Machine-learning estimates, not calculations

We ran ML-estimated r²SCAN+rVV10 on SnO2(100)/rhombohedral Al2O3(11-23) and found that its work of separation is 1.27 J/m². We ran ML-estimated r²SCAN+rVV10 on NiGe(001)/BeS(100) (remark: this method failed a lab check: work of separation) and found that its work of separation is 0.88 J/m². We ran ML-estimated r²SCAN+rVV10 on HfSi(110)/Ge2ON2(100) (remark: this method failed a lab check: work of separation) and found that its work of separation is 2.66 J/m². We ran ML-estimated r²SCAN+rVV10 on RuSi(100)/SrGd2O4(001) and found that its work of separation is 1.48 J/m². When Fm-3m Ar(111) on P3121 AlPO4(0001) is calculated with ML-estimated r²SCAN+rVV10, the work of separation is 0.2 J/m². When Pnma SrY2O4(001) on Immm K2PtS2(001) is calculated with ML-estimated r²SCAN+rVV10, the work of separation is 0.46 J/m². We ran ML-estimated r²SCAN+rVV10 on Nb3Te4(10-10)/ZnTe(110) (remark: this method failed a lab check: work of separation) and found that its work of separation is 0.66 J/m². We ran ML-estimated r²SCAN+rVV10 on Ta2Ni(110)/CsAu(100) (remark: this method failed a lab check: work of separation) and found that its work of separation is 1.86 J/m². When Y(0001) in contact with Si-ended La2SiO5(010) is calculated with ML-estimated r²SCAN+rVV10 (remark: this method failed a lab check: a work of adhesion's change between two substrates), the work of separation is 1.36 J/m². We ran ML-estimated r²SCAN+rVV10 on NaInSe2(11-20)/BaTe(100) and found that its work of separation is 0.5 J/m². When La(001) on Li3PO4(110) (lithiophosphate structure) is calculated with ML-estimated r²SCAN+rVV10 (remark: this method failed a lab check: a work of adhesion's change between two substrates), the work of separation is 0.52 J/m². When Ag3Sn(001)/SrGa4(112) is calculated with ML-estimated r²SCAN+rVV10, the work of separation is 1.3 J/m². When Ag(111)/TlSe(211) is calculated with ML-estimated r²SCAN+rVV10 (remark: this method failed a lab check: work of separation), the work of separation is 1.15 J/m². When TbHg(111)/Y2C(0001) is calculated with ML-estimated r²SCAN+rVV10, the work of separation is 1.96 J/m². We ran ML-estimated r²SCAN+rVV10 on HfGe2(010)/Au(100) and found that its work of separation is 2.7 J/m². We ran ML-estimated r²SCAN+rVV10 on PtS(101)/monoclinic HfZrO4(001) [ferroelectric hafnia (100)] and found that its work of separation is 1.1 J/m². When K(110) in contact with LaPO4(010) is calculated with ML-estimated r²SCAN+rVV10 (remark: this method failed a lab check: a work of adhesion's change between two substrates), the work of separation is 0.49 J/m². When KMgF3(100)/LiI(100) is calculated with ML-estimated r²SCAN+rVV10, the work of separation is 0.4 J/m². When Ni(100)/ThS2(001) is calculated with ML-estimated r²SCAN+rVV10 (remark: this method failed a lab check: work of separation), the work of separation is 2.38 J/m². When Cu(110)/KLuS2(10-14) is calculated with ML-estimated r²SCAN+rVV10 (remark: this method failed a lab check: work of separation), the work of separation is 0.93 J/m². We ran ML-estimated r²SCAN+rVV10 on TiSe2(0001)/SrO(100) (remark: this method failed a lab check: work of separation) and found that its work of separation is 0.49 J/m². When InSe(0001) (P-6m2)/AlP(111)A is calculated with ML-estimated r²SCAN+rVV10, the work of separation is 0.44 J/m². We ran ML-estimated r²SCAN+rVV10 on TiH2(101)/ScCl3(0001) (remark: this method failed a lab check: work of separation) and found that its work of separation is 0.25 J/m². When Pna21 ZnCl2(010) on Fd-3m Si(100) is calculated with ML-estimated r²SCAN+rVV10, the work of separation is 1.11 J/m². When R-3m PtCoO2(0001) on P63/mmc Ti3Al(0001) is calculated with ML-estimated r²SCAN+rVV10, the work of separation is 7.86 J/m². When Pb(111) on BiOCl(001) (matlockite structure) is calculated with ML-estimated r²SCAN+rVV10 (remark: this method failed a lab check: a work of adhesion's change between two substrates), the work of separation is 0.33 J/m². When Al(001) in contact with ReB2(11−20) is calculated with ML-estimated r²SCAN+rVV10 (remark: this method has passed no lab check, and failed one on pairs that react), the work of separation is 3.81 J/m². When LaSe(100)/Pd3Te2(010) is calculated with ML-estimated r²SCAN+rVV10, the work of separation is 1.65 J/m². When Hf3Ge2(110)/PbS(110) is calculated with ML-estimated r²SCAN+rVV10 (remark: this method failed a lab check: work of separation), the work of separation is 2.11 J/m². We ran ML-estimated r²SCAN+rVV10 on Fm-3m Au(111) on P-31c Ti6O(0001) and found that its work of separation is 4.66 J/m². We ran ML-estimated r²SCAN+rVV10 on SrSn(010)/hexagonal NbN(10-10) and found that its work of separation is 1.33 J/m². We ran ML-estimated r²SCAN+rVV10 on Fd-3m LaNi2(100) on Pm-3m LaPb3(100) and found that its work of separation is 2 J/m².